Surrogate-model predictions

* Fm-3m Co(110)/Pm-3m HoHg(110): ML-r²SCAN+rVV10 work of separation W_sep 3.05 J m-2
* I4/mmm NbPd₃(112)/Pnma NdGaO₃(110): ML-r²SCAN+rVV10 (remark: this method failed a lab check: work of separation) work of separation W_sep 2.17 J m-2
* Cmcm SrSn(010)/Pnma Ca₂GeO₄(100): ML-r²SCAN+rVV10 (remark: this method failed a lab check: work of separation) work of separation W_sep 1.02 J m-2
* Pm-3m CoGa(110)/Pbcn Mo₂C(010): ML-r²SCAN+rVV10 work of separation W_sep 3.82 J m-2
* I-43d Y₂C₃(100)/Pm-3m BaSnO₃(100): ML-r²SCAN+rVV10 (remark: this method failed a lab check: work of separation) work of separation W_sep 3.12 J m-2
* Fm-3m Ni(110)/Fm-3m Co(100): ML-r²SCAN+rVV10 work of separation W_sep 4.49 J m-2
* Pm-3m HoHg(110)/P6/mmm MgB₂(10-11): ML-r²SCAN+rVV10 work of separation W_sep 2.21 J m-2
* Fm-3m Al(111) on Pm-3m ZrIr3(111): ML-r²SCAN+rVV10 work of separation W_sep 4.91 J m-2
* P6₃/mcm Ta₅N₆(10-10)/Pnma LaBO₃(101): ML-r²SCAN+rVV10 (remark: this method failed a lab check: work of separation) work of separation W_sep 1.97 J m-2
* Fm-3m Au(100)/P6₃mc CdS(10-10): ML-r²SCAN+rVV10 (remark: this method failed a lab check: work of separation) work of separation W_sep 1.05 J m-2
* P6₃/mmc Ru(10-10)/Fd-3m PrMg₂(100): ML-r²SCAN+rVV10 work of separation W_sep 3.72 J m-2
* Zn(0001) on C-ended W2C(110) (ζ-Fe2N structure): ML-r²SCAN+rVV10 (remark: this method has passed no lab check, and failed one on pairs that react) work of separation W_sep 1.96 J m-2
* P63/mmc Sr(0001) on P63/mmc Co(0001): ML-r²SCAN+rVV10 work of separation W_sep 2.23 J m-2
* Sc(0001)/Al₂SiO₅(001) (andalusite type) stack: ML-r²SCAN+rVV10 (remark: this method failed a lab check: a work of adhesion's change between two substrates) work of separation W_sep 2.34 J m-2
* Pm-3m TbHg(100)/Pm-3m Cu₃Au(110): ML-r²SCAN+rVV10 work of separation W_sep 3.26 J m-2
* Fd-3m YIr₂(100)/P6₃/mmc PtSb(10-10): ML-r²SCAN+rVV10 work of separation W_sep 2.85 J m-2
* P6/mmm LaGa₂(10-11)/P2₁/c As₂Se₃(010): ML-r²SCAN+rVV10 (remark: this method failed a lab check: work of separation) work of separation W_sep 1.03 J m-2
* P2₁3 CoSi(100)/I4/mcm V₅Si₃(110): ML-r²SCAN+rVV10 work of separation W_sep 3.97 J m-2
* Fm-3m Li₂O(111)/P6₃/mmc LiO(0001): ML-r²SCAN+rVV10 work of separation W_sep 1.38 J m-2
* Rh(001)/Ca-terminated CaTiO₃(010) (orthorhombic perovskite type) stack: ML-r²SCAN+rVV10 (remark: this method failed a lab check: a work of adhesion's change between two substrates) work of separation W_sep 1.31 J m-2
* I4/mmm TiAl₃(101)/Pm-3m LaSn₃(100): ML-r²SCAN+rVV10 work of separation W_sep 2.43 J m-2
* I-42m Cu₂CdSnS₄(001)/P4/nmm LaOCl(001): ML-r²SCAN+rVV10 work of separation W_sep 0.46 J m-2
* Im-3m Mo(100) on Ia-3 Pr2O3(110): ML-r²SCAN+rVV10 (remark: this method failed a lab check: work of separation) work of separation W_sep 1.94 J m-2
* Fm-3m PaAs(100)/Cmc2₁ BaZnF₄(010): ML-r²SCAN+rVV10 (remark: this method failed a lab check: work of separation) work of separation W_sep 0.74 J m-2